Estimated by a model fitted to DFT

ML-HSE06 run on wurtzite GaN, 1NN complex of Cr at an interstitial site with Li at a site normally held by Ga (remark: shallow levels aren't counted) finished: thermodynamic +1/0 level above the valence band = 1.36 eV
ML-estimated HSE06 run on bixbyite In2O3, aluminum replacing an indium atom next to a K_In substitution (remark: shallow levels aren't counted) finished: +2/+1 level relative to the VBM = 0.25 eV
ML-predicted HSE06 run on zinc-blende InP, complex of a silver atom occupying an indium site and a carbon atom occupying a phosphorus site finished: binding energy for Ag_In(0) + C_P(-1) → Ag_In–C_P(-1) = 0.18 eV
ML-predicted HSE06 run on rutile GeO2, Sn atom occupying a Ge site next to interstitial Mn finished: binding energy for Sn_Ge(0) + Mn_i(+3) → Sn_Ge–Mn_i(+3) = 0.02 eV
ML-predicted HSE06 run on HfSiO4 (space group I41/amd), substitutional Fe on the Si sublattice next to Zn on the Hf site finished: binding energy of the +1 complex = 0.97 eV
surrogate HSE06 run on α-Al2O3, Nb at a site normally held by Al in the first coordination shell of Li on the Al sublattice (remark: shallow levels aren't counted) finished: 0/-1 level relative to the VBM = 4.72 eV
surrogate HSE06 run on 2H-WSe2, Ta at a W site beside F on the Se site finished: binding energy (positive if they attract) (Fermi level at the valence band's top) = 0.95 eV
estimated HSE06 run on zinc-blende SiGe, C-on-Si substitution with the Si interstitial as its nearest neighbour, an ordered alloy finished: binding energy of the neutral pair = 1.26 eV
ML-HSE06 run on 4H-SiC (space group P63mc), K on Si's site next to interstitial F (remark: shallow levels aren't counted) finished: energy of the -1/-2 transition above the valence band top = 1.54 eV
surrogate HSE06 run on zinc-blende GaP, nearest-neighbour configuration of substitutional Ca on the Ga site and the Cd-on-Ga substitution finished: charge-conserving binding energy for Ca_Ga(-1) + Cd_Ga(-1) → Ca_Ga–Cd_Ga(-2) = -0.38 eV
ML-predicted HSE06 run on cubic GaAs, N atom at an interstitial site beside F replacing an As atom (remark: shallow levels aren't counted) finished: ε(0/-1) above the valence band maximum = 1.09 eV
ML-r2SCAN run on TiO2 (space group P42/mnm), interstitially diffusing F in charge state +1, rutile finished: migration barrier = 1.55 eV
estimated r2SCAN run on GaSb, Sc substituting Ga and migrating via a Ga vacancy, q = -1, zinc-blende finished: migration barrier = 1.69 eV
surrogate HSE06 run on α-quartz SiO2, Ga substituting for Si paired with a Fe_i interstitial (remark: shallow levels aren't counted) finished: 0/-1 thermodynamic level below the CBM = 2.21 eV
estimated HSE06 run on tetragonal SrTiO3, Re replacing a Sr atom paired with a Ni interstitial (remark: shallow levels aren't counted) finished: transition level for +1/0 relative to the VBM = 2.97 eV
estimated HSE06 run on MgO (space group Fm-3m), first-neighbour pair formed by the Hf-on-Mg substitution and a single F atom replacing O (remark: shallow levels aren't counted) finished: transition level above valence band (+1/0) = 6.2 eV
surrogate HSE06 run on cubic BAs (space group F-43m), nearest-neighbour pair of substitutional N on the As site and N occupying one As site (remark: shallow levels aren't counted) finished: transition level above valence band (-1/-2) = 1.69 eV
ML-estimated HSE06 run on ferroelectric orthorhombic HfO2, F in place of one O atom beside substitutional As on the O sublattice finished: binding energy (positive if they attract) (Fermi level at the conduction band's bottom) = 0.59 eV
ML-estimated DFT-HSE06 run on orthorhombic disilicon dinitride oxide (space group Cmc21, orthorhombic), vanadium diffusing interstitially, charge state 0 finished: migration barrier = 0.75 eV
ML-estimated r2SCAN run on rock-salt TiN, In_N bound to a nearest-neighbour N vacancy finished: migration barrier = 3.58 eV
ML-HSE06 run on bulk hexagonal BN, La in place of one B atom beside B in place of one N atom (remark: shallow levels aren't counted) finished: transition level above valence band (+4/+3) = 0.06 eV
ML-HSE06 run on CaF2 (space group Fm-3m), As substituting for F paired with a W atom occupying a Ca site (remark: shallow levels aren't counted) finished: ε(+2/+1) above the valence band maximum = 3.6 eV
ML-estimated HSE06 run on ZrSiO4 (space group I41/amd), Co interstitial beside C in place of one Si atom (remark: shallow levels aren't counted) finished: energy of the 0/-1 transition below the conduction band bottom = 1.44 eV
ML-predicted HSE06 run on HfZrO4 (space group Pc), Ta atom occupying a Hf site paired with an extra, interstitial F atom, an ordered alloy finished: binding energy for Ta_Hf(-4) + F_i(-1) → Ta_Hf–F_i(-5) = -0.07 eV